| formula | space group | system | functional | remark | result |
|---|---|---|---|---|---|
| Co8CP6 | Fm-3m | - | ML-r²SCAN, quasi-harmonic to first order | - | r2SCAN-calculated average linear thermal expansivity at room temperature 8.6 ×10⁻⁶ K⁻¹ |
| glassy gallium zinc hafnium magnesium oxide (Ga0.34Zn0.27Hf0.21Mg0.18O1.38) | - | - | ML-r²SCAN+rVV10 | a learned potential made the glass | tensile modulus 114 GPa |
| MgNiZrO4 | P21/c | - | ML-DFT (r2SCAN) | - | CBM effective mass 3.5 m_e |
| KNi2Ga9 | P6/mmm | (0001) slab | ML-DFT (r2SCAN) | - | E_vac − E_F 3.21 eV |
| KVO2F2 | P21 | F_{O} | ML-hybrid DFT (HSE06) | further charges may be stable | donor level (1+/0) above E_v 2.28 eV |
| CuAu(101) on top of SiO2(100) [P41212] | - | - | ML-r²SCAN+rVV10 | this method failed a lab check | work of separation (WoS) 1.85 J m-2 |
| SiTeS | P213 | neutral Si vacancy, Si-rich | ML-DFT (r2SCAN) | - | formation energy E_f 1.83 eV |
| Ba2Pd2Zn | R-3m | - | ML-r²SCAN+rVV10 | - | E_f -0.50 eV per atom |
| Sc2Mg5N | R-3m | - | ML-r²SCAN, quasi-harmonic to first order | - | r2SCAN-calculated average linear thermal expansivity at room temperature 15.4 ×10⁻⁶ K⁻¹ |
| glassy SiZnAlON (26.3 at.% Si, 8 at.% Zn, 5.6 at.% Al, 42.7 at.% O and 17.5 at.% N) | - | - | ML-r²SCAN with HSE06's shift | a learned potential made the glass; this method failed a lab check | predicted optical band gap (Tauc) 4.60 eV |
| CdSb2F12 | P-1 | Cd migration by the interstitial mechanism, charge: 2, path: the easiest | ML-r²SCAN+rVV10 on a learned potential's paths | - | diffusion energy barrier 1.20 eV |
| Cu3MoW2O12 | C2 | - | ML-DFT (r2SCAN) | - | m_h 7.5 m_e |
| Mn14Mo21W5 | R-3m | neutral Mo vacancy, Mo-rich | ML-DFT (r2SCAN) | - | formation energy E_f 2.04 eV |
| Ia-3 Ho2O3(110) on Pmn21 Cu2HgSiSe4(010) | - | - | ML-r²SCAN+rVV10 | this method failed a lab check | work of separation (WoS) 0.66 J m-2 |
| BaCa7Zn16P16 | P-3m1 | - | ML-GW (G0W0@r²SCAN) | - | predicted bandgap 1.36 eV |
| AgIr5S8 | F-43m | - | ML-DFT (r2SCAN) | - | predicted bandgap 0.00 eV |
| PbHfO3/Ba0.5Sr0.5ZrO3 on NdScO3(001) | - | - | an ML model of a dielectric-dependent hybrid+SOC | this method failed a lab check | valence band offset (PbHfO3 relative to Ba0.5Sr0.5ZrO3) 1.26 eV |
| Nb4SiC2 | Cmcm | (130) slab | ML-DFT (r2SCAN) | - | E_vac − E_F 4.17 eV |
| YGe2 | P6/mmm | - | ML-r²SCAN, from the Fermi surface | - | direction-averaged plasma frequency 6.58 eV |
| Bi(01-12)/SnO2(100) contact | - | - | ML-r²SCAN+rVV10 with HSE06 band edges | this method failed a lab check | n-type barrier height -0.42 eV |
| glassy Se-Ta-Te-Si (30 at.% Ta, 19 at.% Te and 8 at.% Si, balance Se) | - | - | ML-r²SCAN with HSE06's shift | a learned potential made the glass; this method failed a lab check | predicted optical band gap (Tauc) 1.70 eV |
| Ba4Pt2Ag5 | P2/m | (310) surface | ML-DFT (r2SCAN) | - | γ_surf 0.56 J m-2 |
| CuZn(110) deposited on MnP-type IrSi(010) | - | - | ML-r²SCAN+rVV10 | this method failed a lab check | interfacial cleavage energy 3.19 J m-2 |
| CsKZn2As2 | P-3m1 | - | ML-r²SCAN+rVV10 | - | CBM effective mass 0.118 m_e |
| Al8Sn3Sb4Se3S | C2 | - | ML-r²SCAN+rVV10 | - | Tr(κ_L)/3 of the isotopically pure material at room temperature (BTE, r2SCAN functional) 7.4 W/(m K) |
| MgEr/GaN(000-1) Schottky junction | - | - | ML-r²SCAN with HSE06 band edges | this method failed a lab check; 4f levels left out | n-type barrier height 0.27 eV |
| K2In2BiSb | C2/m | - | ML-r²SCAN+rVV10 | - | K_0 22.8 GPa |
| AgHg2AlTe4 | I-42m | (001) slab | ML-r²SCAN+rVV10 | - | E_vac − E_VBM 5.29 eV |
| glassy lanthanum aluminum silicon oxide (La0.7Al0.25Si0.05O1.525) | - | - | ML-DFT (r2SCAN) | a learned potential made the glass | static dielectric constant 21.0 |
| Ba3Pt2Bi3 | Cmcm | - | ML-r²SCAN+rVV10 | - | plasma frequency 2.18 eV |
| body-centered cubic tantalum | - | W in dilute solid solution | ML-DFT (r2SCAN) | - | enthalpy of dissolution of the solute from its elemental form -0.17 eV |
| Ag4(SO4)Mo | Pmc21 | - | ML-hybrid DFT (HSE06) | - | E_f -0.81 eV per atom |